MoTeBr$_{9}$ in P2$_{1}$/m, monoclinic / ML-r2SCAN+U+rVV10 / DOS effective mass m*$_{DOS}$ (holes) 4.3 m_e
Ce3Pd2S8I in C2/c / ML-DFT-r2SCAN / DOS effective mass m*$_{DOS}$ (holes) 8.2 m_e
Ba2AsMoO6 in Cmmm / ML-r2SCAN+U / DOS effective mass m*$_{DOS}$ (holes) 3.30 m_e
C$_{14}$H$_{16}$N$_{2}$O$_{4}$ in Pc, monoclinic / ML-r2SCAN+rVV10 / DOS effective mass m*$_{DOS}$ (holes) 8.9 m_e
ZnInOP in Pca21 / ML-DFT-r2SCAN / DOS effective mass m*$_{DOS}$ (holes) 1.42 m_e
H13C10N10F in P1 / ML-r2SCAN+rVV10 / DOS effective mass m*$_{DOS}$ (holes) 8.1 m_e
KInNb$_{2}$B$_{4}$O$_{12}$ in P321, trigonal / ML-DFT-r2SCAN / DOS effective mass m*$_{DOS}$ (holes) 5.5 m_e
Gd$_{3}$EuAlS$_{7}$ in P6$_{3}$, hexagonal / ML-DFT-r2SCAN / DOS effective mass m*$_{DOS}$ (holes) 15.8 m_e
Rb$_{2}$RuO$_{2}$F$_{4}$ in C2/m, monoclinic / ML-DFT-r2SCAN / DOS effective mass m*$_{DOS}$ (holes) 25.5 m_e
Zn$_{2}$Se$_{2}$SO$_{8}$ in C2/c, monoclinic / ML-DFT-r2SCAN / DOS effective mass m*$_{DOS}$ (holes) 6.7 m_e
Cu$_{3}$Ta$_{7}$O$_{19}$ in P6$_{3}$/mcm, hexagonal / ML-r2SCAN+U / DOS effective mass m*$_{DOS}$ (holes) 8.1 m_e
SrLi$_{2}$Sn$_{2}$P$_{8}$ in P$\bar{1}$, triclinic / ML-r2SCAN+rVV10 / DOS effective mass m*$_{DOS}$ (holes) 1.07 m_e
CH3KN2O in P212121 / ML-r2SCAN+rVV10 / DOS effective mass m*$_{DOS}$ (holes) 10.5 m_e
TeZrNi$_{2}$Se$_{2}$ in I$\bar{4}$2d, tetragonal / ML-DFT-r2SCAN / DOS effective mass m*$_{DOS}$ (holes) 2.68 m_e
RbCsPtF6 in P312 / ML-DFT-r2SCAN / DOS effective mass m*$_{DOS}$ (holes) 32.0 m_e
LiGdW$_{2}$O$_{8}$ in P2/c, monoclinic / ML-DFT-r2SCAN / DOS effective mass m*$_{DOS}$ (holes) 5.0 m_e
TiFe$_{3}$O$_{5}$ in Cmcm, orthorhombic / ML-r2SCAN+U / DOS effective mass m*$_{DOS}$ (holes) 12.3 m_e
GeFeO$_{3}$F in P2$_{1}$/m, monoclinic / ML-DFT-r2SCAN / DOS effective mass m*$_{DOS}$ (holes) 8.8 m_e
FeAs$_{4}$ in C2/c, monoclinic / ML-DFT-r2SCAN / DOS effective mass m*$_{DOS}$ (holes) 1.37 m_e
KAgRe$_{2}$O$_{8}$ in C2/m, monoclinic / ML-DFT-r2SCAN / DOS effective mass m*$_{DOS}$ (holes) 11.6 m_e
RbI$_{2}$ in I4/mmm, tetragonal / ML-r2SCAN+rVV10 / DOS effective mass m*$_{DOS}$ (holes) 4.5 m_e
C10H10Ga2N4 in P21/m / ML-r2SCAN+rVV10 / DOS effective mass m*$_{DOS}$ (holes) 5.5 m_e
CrNi2Co3O8 in R3m / ML-r2SCAN+U / DOS effective mass m*$_{DOS}$ (holes) 6.6 m_e
Sr$_{3}$W$_{2}$N$_{6}$ in Imm2, orthorhombic / ML-DFT-r2SCAN / DOS effective mass m*$_{DOS}$ (holes) 2.87 m_e
Mn2PoBr6 in C2/c / ML-r2SCAN+rVV10 / DOS effective mass m*$_{DOS}$ (holes) 4.8 m_e
C32H34N4O6 in P-1 / ML-r2SCAN+rVV10 / DOS effective mass m*$_{DOS}$ (holes) 8.4 m_e
MoO$_{2}$(SO$_{3}$) in Cc, monoclinic / ML-DFT-r2SCAN / DOS effective mass m*$_{DOS}$ (holes) 5.1 m_e
Tl$_{2}$MgCaBr$_{6}$ in Fm$\bar{3}$m, cubic / ML-r2SCAN+rVV10 / DOS effective mass m*$_{DOS}$ (holes) 5.7 m_e
C$_{19}$H$_{14}$O$_{2}$ in P6$_{3}$/mmc, hexagonal / ML-r2SCAN+rVV10 / DOS effective mass m*$_{DOS}$ (holes) 7.7 m_e
Ag3PF8 in P1 / ML-r2SCAN+rVV10 / DOS effective mass m*$_{DOS}$ (holes) 9.5 m_e
Ge$_{3}$Ho$_{2}$Sn$_{3}$S$_{12}$ in Pmc2$_{1}$, orthorhombic / ML-DFT-r2SCAN / DOS effective mass m*$_{DOS}$ (holes) 1.92 m_e
Rb$_{2}$SnF$_{4}$ in Pbam, orthorhombic / ML-DFT-r2SCAN / DOS effective mass m*$_{DOS}$ (holes) 5.9 m_e